Estimates for ideal, clean interfaces

R$\bar{3}$m CdCl$_2$(0001)/P6$_3$mc ZnS(0001)A interface | ML-estimated r2SCAN+rVV10 | work of separation 0.16 J/m²
Pm$\bar{3}$n V$_3$Ge(110)/P6/mmm YB$_2$(11$\bar{2}$0) interface | ML-estimated r2SCAN+rVV10 | work of separation 4.09 J/m²
P4/nmm PaAs$_2$(001)/P6$_3$/mmc Mg(0001) interface | ML-estimated r2SCAN+rVV10 | work of separation 1.28 J/m²
P4/nmm TaMoN(001)/P6$_3$/mmc Hf(10$\bar{1}$1) interface | ML-estimated r2SCAN+rVV10 | work of separation 3.28 J/m²
P4/mmm FePt(001)/I4$_1$/a CaWO$_4$(001) interface | ML-estimated r2SCAN+rVV10 (remark: this method failed a lab check: work of separation) | work of separation 1.52 J/m²
P$\bar{3}$m1 Co$_2$AlSi$_2$(11$\bar{2}$0)/Fm$\bar{3}$m CoSi$_2$(110) interface | ML-estimated r2SCAN+rVV10 | work of separation 3.58 J/m²
Pm$\bar{3}$m NbIr$_3$(100)/C2/m Ni$_3$Sn$_4$(001) interface | ML-estimated r2SCAN+rVV10 | work of separation 3.82 J/m²
P6/mmm HfB$_2$(0001)/P6/mmm TaB$_2$(10$\bar{1}$1) interface | ML-estimated r2SCAN+rVV10 | work of separation 4.69 J/m²
P4/mmm FePd(101)/F$\bar{4}$3m CuCl(110) interface | ML-estimated r2SCAN+rVV10 (remark: this method failed a lab check: work of separation) | work of separation 1.11 J/m²
Fm$\bar{3}$m TaC(100)/I4/mmm CaO$_2$(001) interface | ML-estimated r2SCAN+rVV10 (remark: this method failed a lab check: work of separation) | work of separation 4.49 J/m²
Fd$\bar{3}$m ZrMo$_2$(110)/Ama2 Sr$_2$GeSe$_4$(100) interface | ML-estimated r2SCAN+rVV10 (remark: this method failed a lab check: work of separation) | work of separation 2.3 J/m²
Pm$\bar{3}$m YbPd(110)/I$\bar{4}$2d CuInS$_2$(101) interface | ML-estimated r2SCAN+rVV10 (remark: this method failed a lab check: work of separation) | work of separation 2.19 J/m²
P4/mmm PdHg(111)/Fm$\bar{3}$m NbN(100) interface | ML-estimated r2SCAN+rVV10 | work of separation 1.83 J/m²
I4/mmm VNi$_3$(001)/I4/mmm OsAl$_2$(001) interface | ML-estimated r2SCAN+rVV10 (remark: this method failed a lab check: work of separation) | work of separation 3.92 J/m²
I4$_1$/amd Sn(100)/Fm$\bar{3}$m Li$_3$Sb(110) interface | ML-estimated r2SCAN+rVV10 (remark: this method failed a lab check: work of separation) | work of separation 0.78 J/m²
Mo-terminated Mo$_3$Si(001) (A15 structure) covered by Ca(111) | ML-estimated r2SCAN+rVV10 (remark: this method has passed no lab check, and failed one on pairs that react) | work of separation 2.21 J/m²